Predictions of a model fitted to DFT for materials that may not exist:

ML-r2SCAN+rVV10 run on chekhovichite (Bi₂Te₃O₈(TeO₃)) finished: conduction-band effective mass = 1.9 m0
ML-r2SCAN+U run on Ca₂CrFe₂PdO₁₀ (P1, no. 1) finished: conduction-band effective mass = 5 m0